Neural-network predictions for known or invented materials (not first-principles results):

CsIn(AsO4)F [C2/c] by ML-r²SCAN+SOC → α (VB spin splitting) 0.0000 eV Å
Cs3Cd2Br3F4 [P3m1, #156] by ML-r²SCAN+SOC → α (VB spin splitting) 0.0828 eV Å